Estimates for ideal, clean interfaces

We ran surrogate r2SCAN+rVV10 on TiN (100) (Fm-3m) grown on RuB₂ (110) (Pmmn) and found that its W_sep is 2 J/m2. We ran surrogate r2SCAN+rVV10 on RbCl (100) (Fm-3m) grown on BaHBr (001) (P4/nmm) and found that its W_sep is 0.34 J/m2. We ran surrogate r2SCAN+rVV10 on Nb (110) on a Fe2P-structured Pd₂Si (10−11) substrate (remark: this method has passed no lab check, and failed one on pairs that react) and found that its W_sep is 3.46 J/m2. We ran surrogate r2SCAN+rVV10 on P63mc CdSe(11-20) on P63/m AcCl3(10-10) and found that its W_sep is 0.27 J/m2.